Ge3 Mo1 S8 Se8 Ti4 [Pc] by ML-r²SCAN+rVV10 -> bulk modulus of elasticity 25 GPa
Ga5Pd4Ge6 (gallium palladium germanide) [Immm] by ML-r2SCAN -> bulk modulus of elasticity 95 GPa
F5 Sb1 Zn1 [P2_1/c] by ML-r2SCAN -> bulk modulus of elasticity 29 GPa
Cd2 Li4 Si1 Te7 Y1 [Cc] by ML-r²SCAN+rVV10 -> bulk modulus of elasticity 31 GPa